Estimates for ideal, clean interfaces

tetragonal Ta4N5(100)/orthorhombic Ag2GeS3(100) junction; estimated r²SCAN+rVV10 (remark: this method failed a lab check: work of separation); work of interfacial separation 1.87 J/m2
Cmce Ga(111) on P6/mmm YCu5(10-10); estimated r²SCAN+rVV10; work of interfacial separation 2.59 J/m2
cubic NbRuSb(110)/cubic FeSi(110) junction; estimated r²SCAN+rVV10; work of interfacial separation 4.2 J/m2
I4/mcm Ta2Ni(110) on R-3m RbNdSe2(10-14); estimated r²SCAN+rVV10 (remark: this method failed a lab check: work of separation); work of interfacial separation 1.85 J/m2
L21 Co2FeAl(111)/cubic BeS(111)A junction; estimated r²SCAN+rVV10 (remark: this method failed a lab check: work of separation); work of interfacial separation 2.1 J/m2
bcc Nb(110)/cubic LuMg(100) junction; estimated r²SCAN+rVV10; work of interfacial separation 2.9 J/m2
rutile IrO2(100)/rhombohedral Ba3W2O9(01-12) junction; estimated r²SCAN+rVV10 (remark: this method failed a lab check: work of separation); work of interfacial separation 0.94 J/m2
I41md TaP(103) on Cmcm VB(010); estimated r²SCAN+rVV10; work of interfacial separation 3.93 J/m2
cubic CdS(110)/tetragonal K2PtCl4(001) junction; estimated r²SCAN+rVV10; work of interfacial separation 0.18 J/m2
cubic BeSe(110)/cubic Li2Te(110) junction; estimated r²SCAN+rVV10; work of interfacial separation 0.32 J/m2
tetragonal ZrAl3(001)/monoclinic Gd3BiO3(100) junction; estimated r²SCAN+rVV10 (remark: this method failed a lab check: work of separation); work of interfacial separation 1.52 J/m2
cubic ScSe(100)/tetragonal ZnGa2Se4(100) junction; estimated r²SCAN+rVV10 (remark: this method failed a lab check: work of separation); work of interfacial separation 0.76 J/m2
hexagonal MoN(11-20)/hexagonal TaS2(0001) junction; estimated r²SCAN+rVV10; work of interfacial separation 1.79 J/m2
tetragonal CoPt(100)/cubic BaNbO3(100) junction; estimated r²SCAN+rVV10; work of interfacial separation 2.76 J/m2
rock-salt HgPo(110)/zinc-blende AlSb(110) junction; estimated r²SCAN+rVV10 (remark: this method failed a lab check: work of separation); work of interfacial separation 1.11 J/m2
rhombohedral Bi4Se3(0001)/monoclinic V2O5(001) junction; estimated r²SCAN+rVV10 (remark: this method failed a lab check: work of separation); work of interfacial separation 0.5 J/m2
hexagonal AlB2(10-12)/tetragonal Ag2BaGeS4(001) junction; estimated r²SCAN+rVV10 (remark: this method failed a lab check: work of separation); work of interfacial separation 1.02 J/m2
Re(0001) bonded to SrF2(110); estimated r²SCAN+rVV10 (remark: this method failed a lab check: a work of adhesion's change between two substrates); work of separation (WoS) 0.43 J/m2
Fm-3m ThP(100) on Fm-3m SrO(100); estimated r²SCAN+rVV10 (remark: this method failed a lab check: work of separation); work of interfacial separation 0.68 J/m2
CuZn(110) bonded to Ti-terminated Ti2SC(0001); estimated r²SCAN+rVV10 (remark: this method has passed no lab check, and failed one on pairs that react); work of separation (WoS) 3.76 J/m2
hexagonal K3Sb(0001)/orthorhombic KCuO2(110) junction; estimated r²SCAN+rVV10; work of interfacial separation 0.59 J/m2
P213 CoSi(110) on Ama2 Sr2SnS4(100); estimated r²SCAN+rVV10 (remark: this method failed a lab check: work of separation); work of interfacial separation 0.75 J/m2
P63mc ZnS(0001)B on Pmn21 Ag3PS4(010); estimated r²SCAN+rVV10; work of interfacial separation 0.36 J/m2
fcc Cu(100)/Heusler Co2MnSn(100) junction; estimated r²SCAN+rVV10; work of interfacial separation 3.42 J/m2